Machine-learning estimates, not calculations

Crystal & Symmetry & Case & Method & Remark & Result \\
\hline
monoclinic HfO2 & - & silicon-for-hafnium substitution neighboring a boron-for-hafnium substitution & surrogate HSE06 & shallow levels aren't counted & E_CBM - E(2+/3+) 5.6 eV \\
monoclinic ZrO2 & P21/c & Ge on Zr's site next to Re on Zr's site & ML-predicted HSE06 & - & pair binding energy (isolated defects minus complex) for neutral defects 0.19 eV \\
α-Al2O3 & R-3c & Sn on Al's site next to interstitial Cr & surrogate HSE06 & shallow levels aren't counted & E(1-/0) - E_VBM 6.03 eV \\
3C-SiC & - & tellurium-for-silicon substitution neighboring an antimony-for-carbon substitution & ML-predicted HSE06 & - & pair binding energy (isolated defects minus complex) for Sb_C^{•} + Te_Si^{••} ⇌ (Sb_C–Te_Si)^{•••} -1.37 eV \\
GaN & - & cobalt at an interstitial site neighboring a gallium vacancy defect & ML-HSE06 & - & pair binding energy (isolated defects minus complex) for Vac_Ga′ + Co_i^{•} ⇌ (Vac_Ga–Co_i)^{×} 4.01 eV \\